Estimates for ideal, clean interfaces

| Crystal | Functional | Work of separation W_sep [J m-2] |
|---|---|---|
| MgAu(111) (Pm-3m) deposited on Ru5Si3(110) (Pbam) | surrogate r2SCAN+rVV10 | 2.86 |
| Pmmn Cu3Sn(100) on Fd-3m LaRh2(110) | surrogate r2SCAN+rVV10 | 2.59 |
| NiMnSb(111) (F-43m) deposited on Ti3AlC(100) (Pm-3m) | surrogate r2SCAN+rVV10 | 3.18 |
| Fm-3m PaAs(100) on Pm-3m LaCd(110) | surrogate r2SCAN+rVV10 | 1.6 |